RuSb12O20 in #197 / ML-DFT (r2SCAN) / effective mass of holes: 6.5 m0
bcc arsenic, dilute Al impurity / ML-DFT (r2SCAN) / enthalpy of solution from the pure element: -0.71 eV
RaTl2V4O12 in #143 / ML-DFT (r2SCAN) / average electron effective mass: 7.8 m0
Ti10CdNiSn6 in #156 / ML-DFT (r2SCAN) / plasma frequency: 1.67 eV
TaI2Cl2 in #71, H at an interstitial site / ML-r2SCAN+rVV10 with HSE06 band edges (remark: further charges may be stable) / ε(0/+) − E_v: 1.13 eV
Zn2AsN3 in Cmc21, (110) surface / ML-RPBE / E_ads(C) from RPBE: 3.72 eV
La4N2Te3 in #62 / ML-r2SCAN+rVV10 / bulk modulus K: 51.8 GPa
PZT 80/20 in #1 / ML-hybrid DFT (HSE06) / optical dielectric constant: 5.25
WSi2N4 monolayer/W(110) interface / ML-r2SCAN+rVV10 / rigid work of separation: 0.42 J/m2
Ga6Te2Se6S in #2 / ML-r2SCAN and r2SCAN+rVV10 / static ε_r: 9.8
Te2V8Ti15 in C2/c, (10-2) surface / ML-DFT (r2SCAN) / WF: 3.62 eV
Al2CH in #156 / ML-DFT (r2SCAN) / plasma energy ħω_p (r2SCAN): 4.44 eV
GaSb/Al0.625Ga0.375As0.0625Sb0.9375 heterojunction, strained to GaSb (001) / ML-HSE06+SOC (remark: this method failed a lab check) / barrier height for electrons going from GaSb to Al0.625Ga0.375As0.0625Sb0.9375: 0.43 eV
PdS2 monolayer/Ag(100) interface / ML-r2SCAN+rVV10 / rigid work of separation: 0.80 J/m2
melt-quenched amorphous Ge31Sb3Se66 (at.%) / ML-r2SCAN+rVV10 (remark: a learned potential made the glass) / Young's modulus E: 15.7 GPa
Ca4CdAs2P4 in #58 / ML-r2SCAN+rVV10 / direction-averaged phonon thermal conductivity of the isotopically pure crystal at 300 K from the Boltzmann transport equation with r2SCAN: 3.2 W/mK
BaBi2S4 homobilayer / ML-r2SCAN+rVV10 (remark: this method failed a lab check) / separation energy per unit area: 0.323 J/m2
amorphous Sb12Ge3Te81As4 / ML-r2SCAN+rVV10 (remark: a learned potential made the glass) / gravimetric density: 5.75 g cm⁻³
Ba6Te6As6Pt4Au3 in #123 / ML-DFT (r2SCAN) / average linear thermal expansivity at T = 300 K: 14.9 ×10⁻⁶ K⁻¹
BeCdHf2As4 in #82, at 300 K / ML-DFT (r2SCAN) / lattice thermal conductivity κ_pure of isotopically pure material: 6.4 W/mK
TiN(100) (Fm-3m) on a MnAl(001) (P4/mmm) substrate, lattice match 3 / ML-r2SCAN+rVV10 (remark: this method failed a lab check) / work of separation per unit area: 2.11 J/m2
AsGa4S5 in #58, temperature: 300 / ML-r2SCAN+rVV10 / direction-averaged phonon thermal conductivity of the isotopically pure crystal at 300 K from the Boltzmann transport equation with r2SCAN: 7.8 W/mK
BVMoO7 in Pnma, (100) surface / ML-r2SCAN+U / ionization potential (IP): 8.76 eV
Mn3VO6 in #36 / ML-r2SCAN+U / effective mass of holes: 4.2 m0